formula & symmetry & system & theory & remark & result \\
\hline
SrSnO3/SrHfO3 heterojunction, coherently strained to (001)-oriented BaZr0.75Hf0.25O3 & - & - & an ML model of a dielectric-dependent hybrid + SOC & this method failed a lab check & valence band offset E_v(first layer) − E_v(second layer) -0.03 eV \\
Cd0.8125Zn0.1875Se/GaSb heterojunction, coherently strained to (001)-oriented GaAs & - & - & ML-HSE06 + SOC & this method failed a lab check & valence band offset E_v(first layer) − E_v(second layer) -1.69 eV \\
Mn6InSb (manganese indium antimonide) & #187 & - & ML-r2SCAN meta-GGA & - & estimated band gap 0.00 eV \\
Cu2SnPS4F & Cmc21 & - & ML-r2SCAN+rVV10 & - & hole effective mass 1.04 m_e \\
non-crystalline W45Al25Se30 (at.%) & - & - & ML-r2SCAN meta-GGA & a learned potential made the glass & dielectric constant κ (static) 15.9 \\
(W,Sn)O_x-inserted amorphous SiO2/HfO2 (inserted cations: 75% W, 25% Sn) & - & - & ML-r2SCAN meta-GGA & a learned potential made the glass; this method failed a lab check; the HfO2 is largely crystalline & gate threshold voltage shift -0.245 V \\
Hf1 Mg1 O6 Te1 & #163 & - & ML-r2SCAN meta-GGA & - & estimated band gap 3.54 eV \\
V2CoSe4 homobilayer & - & - & ML-r2SCAN+rVV10 & this method failed a lab check & ideal work of separation 0.366 J/m^2 \\
YGaO3 & Pnma & interstitial O & ML-HSE06 hybrid DFT & further charges may be stable & ε(1+/0) − E_v 0.94 eV \\
Na1 O5 Ti1 V1 & #14 & - & ML-r2SCAN meta-GGA & - & static k value 27.6 \\
Ge1 Te6 Y2 Zr1 & #166 & - & ML-r2SCAN+rVV10 & - & shear elastic modulus 17.7 GPa \\
Cu1 O12 Se4 Y2 & #14 & - & ML-HSE06 hybrid DFT & - & optical dielectric constant 3.20 \\
Ge3 In1 Pt2 S9 Sc21 & #6 & (10-1) facet & ML-r2SCAN+rVV10 & - & γ_surf 1.24 J/m^2 \\
TiSe2/single-layer InSe junction & - & - & ML-r2SCAN+rVV10 & - & unrelaxed work of adhesion 0.24 J/m^2 \\
P6/mmm LaGa2(10-12) on P21/c TaON(100) & - & - & ML-r2SCAN+rVV10 with HSE06 band edges & this method failed a lab check & E_c − E_F at the interface 0.32 eV \\
Ru2B3 on AlGaAs2(110) & - & - & ML-r2SCAN with HSE06 band edges & this method failed a lab check & E_c − E_F at the interface 0.70 eV \\